compound	symmetry	case	functional	remark	transition level above valence band (0/-1) [eV]
CaP2O6 (calcium metaphosphate)	No. 9	N(O)	ML-DD-RSH-CAM	further charges may be stable	4.56
ordered AgIn0.5Ga0.5O2	No. 164	Mg(In)	ML-r²SCAN with HSE06 band edges	further charges may be stable	0.28
ZnGa3As3Te	R3m	Sb on As's site	ML-r²SCAN with HSE06 band edges	further charges may be stable	1.43
ZnSiAs2 (zinc silicon arsenide)	No. 122	Ge(As)	ML-r²SCAN with HSE06 band edges	further charges may be stable	0.35
BaSc2Si3O10	No. 11	Ir(O)	ML-HSE06	further charges may be stable	3.80
Rb2HgPo	Fm-3m	Sb on Po's site	ML-r²SCAN with HSE06 band edges	further charges may be stable	0.93
BaHfF6 (barium hexafluorohafnate)	No. 166	O(F)	ML-r²SCAN with HSE06 band edges	further charges may be stable	4.03
Mn2ZnMoO6	No. 225	Zn(Mn)	ML-HSE06	further charges may be stable	2.35
LaAuSn	No. 216	In(Sn)	ML-HSE06	further charges may be stable	0.00
YZn3N3	No. 194	Ti(Y)	ML-HSE06	further charges may be stable	2.06
HfNiSn	F-43m	Sb on Sn's site	ML-r²SCAN with HSE06 band edges	further charges may be stable	0.83
K3Sm(PO4)2	P21/m	N on O's site	ML-r²SCAN with HSE06 band edges	further charges may be stable; 4f levels left out	2.74
HSbTe2	No. 15	Sb(H)	ML-HSE06	further charges may be stable	0.83
NaInTe2	No. 122	V(Te)	ML-r²SCAN+rVV10 with HSE06 band edges	further charges may be stable	1.75
ZnGa2SiAs4	No. 121	Li(Zn)	ML-HSE06	further charges may be stable	0.02
Li2CN2 (lithium cyanamide)	No. 139	O(N)	ML-HSE06	further charges may be stable	3.65
GeS2 (germanium disulfide)	No. 14	Al(Ge)	ML-r²SCAN+rVV10 with HSE06 band edges	further charges may be stable	0.95
Y16PdAl15O48	No. 2	Co(Y)	ML-r²SCAN with HSE06 band edges	further charges may be stable	1.49
Ti3Si9Os8	F-43m	Os vacancy	ML-r²SCAN with HSE06 band edges	further charges may be stable	0.29
CdS (cadmium sulfide)	No. 164	V(Cd)	ML-r²SCAN with HSE06 band edges	further charges may be stable	1.00
AgAlTe2	I-42d	N on Te's site	ML-r²SCAN+rVV10 with HSE06 band edges	further charges may be stable	0.05
Ca3AsCl3	No. 221	Li(Ca)	ML-r²SCAN+rVV10 with HSE06 band edges	further charges may be stable	0.54
half-Heusler VCoGe	-	v(Co)	ML-r²SCAN with HSE06 band edges	further charges may be stable	0.90
ordered ZnGeAs1.5P0.5	No. 5	C(As)	ML-HSE06	further charges may be stable	0.02